Formula  Method  Remark  W_sep [J m⁻²]
P213 RuSi(110) on P63/mmc MoSe2(0001)  ML-r2SCAN+rVV10  this method failed a lab check  0.7
Fm-3m NaF(100) on F-43m CdSe(111)A  ML-r2SCAN+rVV10  this method failed a lab check  0.4